Estimated by a model fitted to DFT

Compound  Case  Functional  Binding energy (Fermi level at the conduction band's bottom) [eV]
monoclinic HfO2  Si on O's site next to interstitial O  ML-predicted HSE06  -0.13